Machine-learning estimates.

ML-HSE run on Ca7HfTi2O13 in P-1, Ca vacancy (remark: further charges may be stable) finished: transition level above valence band (0/-1) = 1.0 eV
ML-HSE run on monoclinic Na₂YCeSe₄ in P2/m finished: predicted band gap = 2.6 eV